Compound	Method	ΔEv (film relative to the substrate) [eV]
I-42m Cu2ZnSiTe4 (110)/R3m BaTiO3 (11-20)	ML-r²SCAN+rVV10 with HSE06 band edges	2.91
Fm-3m BaO(100) on F-43m SiGe(110)	ML-r²SCAN+rVV10 with HSE06 band edges	-1.60
Pn-3m SiC2N4 (110)/P-42_1m BaTe3 (100)	ML-r²SCAN+rVV10 with HSE06 band edges	-1.67
P-3m1 SrMg2As2(10-11) on F-43m AlSb(100)	ML-r²SCAN+rVV10 with HSE06 band edges	-0.53
Fm-3m PbSe (111)/P2_12_12_1 BaSiO3 (001)	ML-r²SCAN+rVV10 with HSE06 band edges	3.17
P6_3mc InN (0001)A/P4_2/nmc HfO2 (101)	ML-r²SCAN+rVV10 with HSE06 band edges	2.17
P4mm BaTiO3 (110)/I-42d ZnSnSb2 (110)	ML-r²SCAN+rVV10 with HSE06 band edges	-3.38
Fm-3m BaF2(111) on P42/mnm MnF2(101)	ML-r²SCAN+rVV10 with HSE06 band edges	-3.10